Calculated results with some random noise added

approximate HSE06 run on θ-Al2O3, vacancy-mediated S_O (V_O partner), q = +2 finished: long-range migration barrier (along [0 1 0]) = 2.59 eV
approximate HSE06 run on SiC (P63mc), interstitial Ta carrying total charge 0, 4H, unpaired electrons: 1 finished: migration barrier (within the (0 0 1) plane) = 1.67 eV
approximate HSE06 run on GeO2, +2 state of interstitial Be, α-quartz finished: migration barrier (along [0 0 1]) = 0.22 eV